These notes report only estimates from a machine-learned model of what the named methods would give, not calculations or measurements. Some random noise has been added.

According to surrogate r2SCAN+rVV10, the interfacial work of separation for TiAl(101) on Hf-ended SrHfO<sub>3</sub>(101) (orthorhombic perovskite structure) with a sheet density of 1.3e15 H atoms per cm² where the two meet (remark: this method failed a lab check: a work of adhesion's change between two substrates) equals 0.6 J/m2.
The predicted interface segregation energy for an interstitial Zr atom at the plane of contact between Ti<sub>2</sub>Ga<sub>3</sub> and Si(111) (remark: an idealized interface), using surrogate DFT (r2SCAN), is -2.0 eV.
We report the surrogate DFT (r2SCAN) separation energy per unit area (after relaxation, impurity kept on the side that minimizes the energy) for the Cd(0001)/Al<sub>2</sub>O<sub>3</sub>(100) (β-gallia structure) boundary decorated with 3.1e14 Ti atoms per square centimetre (remark: not checked against measurements) as 0.4 J/m2.
Checked the surrogate hybrid DFT (HSE06) stepwise interstitial binding energy for the Ag interstitial added to a monovacancy with four Sb substituted in its first shell in diamond cubic Si (Fd-3m) (remark: all defects neutral) and got 2.0 eV.
